Rough figures, taken from calculations and perturbed at random.

Here the 3D migration barrier for B diffusing interstitially in zinc telluride (charge state +1) is given by approximate hybrid DFT (HSE06) as 0.9 eV.
Q: What is the approximate hybrid DFT (HSE06) 3D migration barrier for Cu diffusing interstitially in zinc monoselenide (charge state +1)? A: 0.02 eV.
We report the approximate hybrid DFT (HSE06) energy barrier for migration along [0 0 1] for Na diffusing interstitially in silicon(IV) oxide (#154, α-quartz, charge state +1) as 0.9 eV.
Note that the approximate hybrid DFT (HSE06) energy barrier for migration along [0 0 1] for W diffusing interstitially in hafnium zirconate (#7, ordered ferroelectric, charge state +6) (remark: r2SCAN's barrier changed by -1.08 eV from the smaller supercell to the larger, so it may not be converged in the cell's size; In r2SCAN a form with the displaced host atom further from the guest, or the host further rearranged, lies up to 0.8 eV below the lowest compact form; The r2SCAN search in 96 sites also met a path whose top is at only about 2.0 eV) is 2.97 eV.
Density functional theory with approximate DFT (r2SCAN) puts the 3D migration barrier for He diffusing interstitially in aluminum(III) oxide (#167, corundum, charge state 0) at 2.45 eV.
Approximate hybrid DFT (HSE06) E_mig within the (0 0 1) plane for B migration by the interstitial mechanism in La2O3 (P-3m1, hexagonal, charge +3) (remark: The lowest form's or the saddle's largest moves, in the smaller cell and then in HSE06, add up to over 0.8 Å, so HSE06's value is less sure): 1.34 eV.
The predicted E_mig within the (0 0 1) plane for Sb diffusing interstitially in lithium metatantalate (#161, rhombohedral, charge state +3), using approximate hybrid DFT (HSE06), is 4.7 eV.
The approximate DFT (r2SCAN) number for the 3D migration barrier of diffusion of the Cl_O-V_O complex in tin(IV) oxide (#136, rutile, charge state +3) is about 2.13 eV.
For diffusion of the Al_Ir-V_Ir complex in iridium, the 3D migration barrier expected from approximate DFT (r2SCAN) is about 1.9 eV.
